# Values estimated by a neural network for real and hypothetical materials (not calculations)

[ML-r²SCAN] orthorhombic ScPtGa4 (No. 63): ν = 0.329